Estimates for ideal, clean interfaces

1. R-3m RbSmSe2(10-14)/F-43m LuNiSb(110) stack: estimated r²SCAN+rVV10 ideal work of separation 0.94 J/m^2
2. Im-3m Li(110)/Fd-3m LiZn(111) stack: estimated r²SCAN+rVV10 ideal work of separation 1.08 J/m^2
3. Pbam Ru5Si3(010)/P4/nmm LaSF(101) stack: estimated r²SCAN+rVV10 (remark: this method failed a lab check: work of separation) ideal work of separation 1.56 J/m^2
4. P63/mmc Ti(0001)/C2/m AlNbO4(110) stack: estimated r²SCAN+rVV10 (remark: this method failed a lab check: work of separation) ideal work of separation 2.89 J/m^2
5. P4/nmm WO3(001)/Pnma Ba3GeO(010) stack: estimated r²SCAN+rVV10 ideal work of separation 1.74 J/m^2
6. P63/mmc Mg(10-11) on Pnma TiB(001): estimated r²SCAN+rVV10 ideal work of separation 2.96 J/m^2
7. I41/amd Sn(100) on Pnma LaInO3(100): estimated r²SCAN+rVV10 (remark: this method failed a lab check: work of separation) ideal work of separation 0.98 J/m^2
8. P63mc Ru7B3(10-10)/R-3m RbHoO2(10-14) stack: estimated r²SCAN+rVV10 (remark: this method failed a lab check: work of separation) ideal work of separation 1.59 J/m^2